Learned estimates of DFT results for real and hypothetical materials (not calculations)

GdB6 contact on ZnSe (001) / ML-r2SCAN meta-GGA / specific interface energy γi: 0.2 J m⁻²
ScB2 contact on AlN (10-10) / ML-r2SCAN meta-GGA / specific interface energy γi: 2.3 J m⁻²
V3Pt contact on β-Ga2O3 (-201) / ML-r2SCAN meta-GGA / specific interface energy γi: -0.2 J m⁻²
ScB12 contact on c-BN (001) / ML-r2SCAN meta-GGA / specific interface energy γi: 2.5 J m⁻²
Pd3P contact on InGaAs2 (110) / ML-r2SCAN meta-GGA / specific interface energy γi: 0.5 J m⁻²
Ni3Sn4 on AlGaSb2(001) / ML-r2SCAN meta-GGA / specific interface energy γi: 0.7 J m⁻²
TiSi2 contact on c-BN (110) / ML-r2SCAN meta-GGA / specific interface energy γi: 3.2 J m⁻²
HfOs contact on CdTe (001) / ML-r2SCAN meta-GGA / specific interface energy γi: 0.9 J m⁻²
PtGe2 contact on Si (111), with segregated Mo / ML-r2SCAN meta-GGA / specific interface energy γi: 0.6 J m⁻²
Sc3CoC4 contact on Si (001) / ML-r2SCAN meta-GGA / specific interface energy γi: 0.3 J m⁻²
Tl on Ge(111) / ML-r2SCAN meta-GGA / specific interface energy γi: 0.6 J m⁻²
ScGa3 on AlAs(110) / ML-r2SCAN meta-GGA / specific interface energy γi: 0.5 J m⁻²